Surrogate-model predictions

With ML-estimated HSE06, we obtain for interstitial Cu immediately neighbouring Sn substituting for W in 2H-WS2 (P63/mmc) a complex binding energy with E_F at the valence band's top of 0.38 eV.

With ML-HSE06, we obtain for a complex of Pd replacing a Si atom and a Zn_Si substitution in c-Si a binding energy (positive if they attract) (Pd_Si(0) + Zn_Si(-1) → Pd_Si–Zn_Si(-1)) of 1.36 eV.

With ML-predicted HSE06, we obtain for Nb replacing a Ga atom next to a Cr_i interstitial in zinc-blende GaAs (F-43m) a binding energy of the neutral pair of 0.61 eV.

Calculations on F on O's site next to interstitial K in α-quartz SiO2 with ML-HSE06 yield a binding energy (positive if they attract) (F_O(-1) + K_i(-1) → F_O–K_i(-2)) of 0 eV.

With ML-HSE06, we obtain for the S_N-Zr_Si pair in beta-Si3N4 a charge-neutral pair binding energy of 1.4 eV.

With estimated HSE06, we obtain for Cd occupying one Sn site as a nearest neighbour of the Hf_Sn substitutional defect in rutile SnO2 a binding energy (attraction positive) for Cd_Sn(0) + Hf_Sn(0) → Cd_Sn–Hf_Sn(0) of 0.46 eV.

With ML-predicted HSE06, we obtain for C on the Si sublattice directly beside In on the Si sublattice in 3C-SiC (F-43m) an energy lowering upon pairing, C_Si(0) + In_Si(+1) → C_Si–In_Si(+1) of 0.51 eV.

With ML-predicted HSE06, we obtain for a complex of a Re_Ga substitution and a Fe atom at an interstitial site in InGaZnO4 (P2/m) (an ordered alloy) a pair binding energy for a Fermi level at the valence band's top of -2.81 eV.

Calculations on O at an interstitial site immediately neighbouring the Be_Ge substitutional defect in diamond-cubic Ge (Fd-3m) with ML-HSE06 yield a Fermi-level-dependent binding energy at the valence band's top of 0.5 eV.

Calculations on the Be_Al-Co_i complex in wurtzite AlN with ML-estimated HSE06 yield a binding energy (positive if they attract) (Be_Al(-1) + Co_i(+2) → Be_Al–Co_i(+1)) of 2.03 eV.

With ML-estimated HSE06, we obtain for Sn replacing a Ga atom beside Re at a Ga site in wurtzite GaN (P63mc) a complex binding energy, Re_Ga(+1) + Sn_Ga(+1) → Re_Ga–Sn_Ga(+2) of -0.39 eV.

Calculations on N on S's site next to Y on Mo's site in 2H-MoS2 (P63/mmc) with estimated HSE06 yield a fixed-charge binding energy for N_S(-1) + Y_Mo(-1) → N_S–Y_Mo(-2) of 0.1 eV.